Predictions of a model fitted to DFT for possibly hypothetical materials (not first-principles results)

Crystal  Space group  Method  γ_surf [J m⁻²]
TaTiBaTlO₆(210)  #216  ML-r²SCAN  0.9
C₁₈H₂₀MnN₄O₈(111)  #2  ML-r2SCAN+rVV10  0.2
CoSn₂Pu(001)  #129  ML-r2SCAN+rVV10  1.2
Cd₄CuN₄(001)  #87  ML-GGA-PBEsol  0.5